Estimates for ideal, clean interfaces

{"formula": "tetragonal MoO₂ (101)/B2 TiTc (110) interface", "xc": "estimated r²SCAN+rVV10", "work of separation [J/m²]": 3.66}
{"formula": "orthorhombic ZrSi (111)/rock-salt CdO (100) interface", "xc": "estimated r²SCAN+rVV10", "remark": "this method failed a lab check: work of separation", "work of separation [J/m²]": 1.84}
{"formula": "AlB2-type ThNi₂ (10-11)/tetragonal CoSn₂ (110) interface", "xc": "estimated r²SCAN+rVV10", "work of separation [J/m²]": 2.63}
{"formula": "body-centered tetragonal In (001)/hexagonal CdSe (11-20) interface", "xc": "estimated r²SCAN+rVV10", "remark": "this method failed a lab check: work of separation", "work of separation [J/m²]": 0.49}
{"formula": "fluorite-type NiSi₂ (111)/cubic Ca (100) interface", "xc": "estimated r²SCAN+rVV10", "work of separation [J/m²]": 2.3}
{"formula": "I-42d CuInTe2(110) on Pm-3m KHgF3(110)", "xc": "estimated r²SCAN+rVV10", "work of separation [J/m²]": 0.98}
{"formula": "P42/mnm TaO2(100) on P63/mcm Ta5N6(0001)", "xc": "estimated r²SCAN+rVV10", "work of separation [J/m²]": 2.24}
{"formula": "cubic Ba₃SnO (100)/hexagonal Mg (0001) interface", "xc": "estimated r²SCAN+rVV10", "work of separation [J/m²]": 1.02}